A fitted model's guesses

| compound | symmetry | system | theory | remark | result |
|---|---|---|---|---|---|
| MgSnTe2 | P6_3mc | Te interstitial (Te_i), growth conditions giving the lowest defect formation energy | ML-r2SCAN+rVV10 with HSE06 band edges | further charges may be stable | formation energy ΔE_f with the Fermi level at the center of the bandgap 1.3 eV |
| ErNaTe2 | Fd-3m | antisite Na on the Er sublattice (Na_Er), growth conditions giving the lowest defect formation energy | ML-r2SCAN+rVV10 with HSE06 band edges | further charges may be stable | formation energy ΔE_f with the Fermi level at the center of the bandgap 0.1 eV |
| Cd2HgMgSe4 | I-42m | Sm at the Cd position (Sm_Cd), growth conditions giving the lowest defect formation energy | ML-r2SCAN+rVV10 with HSE06 band edges | further charges may be stable | formation energy ΔE_f with the Fermi level at the center of the bandgap 0.8 eV |
| O3TiZn | R-3 | interstitial Cu (Cu_i) | an ML model of the study of a defect (r2SCAN, against HSE06's band edges) | further charges may be stable | defect formation energy (DFE) with E_F at the center of the band gap, under defect-favoring growth conditions 1.8 eV |
| Bi2CaO4 | Pnma | antisite Bi on the Ca sublattice (Bi_Ca) | an ML model of the study of a defect (r2SCAN, against HSE06's band edges) | further charges may be stable | defect formation energy (DFE) with E_F at the center of the band gap, under defect-favoring growth conditions -0.3 eV |
| AgLa3S7Si | P6_3 | Ga at the Si position (Ga_Si), growth conditions giving the lowest defect formation energy | ML-r2SCAN with HSE06 band edges | further charges may be stable | formation energy ΔE_f with the Fermi level at the center of the bandgap -0.4 eV |
| CoMn7Nb2O16W | P2_1 | antisite Mn on the Co sublattice (Mn_Co), growth conditions giving the lowest defect formation energy | ML-r2SCAN with HSE06 band edges | further charges may be stable | formation energy ΔE_f with the Fermi level at the center of the bandgap 0.1 eV |
| GeSc2Se4 | Fd-3m | As at the Se position (As_Se) | an ML model of the study of a defect (r2SCAN+rVV10, against HSE06's band edges) | further charges may be stable | defect formation energy (DFE) with E_F at the center of the band gap, under defect-favoring growth conditions 0.8 eV |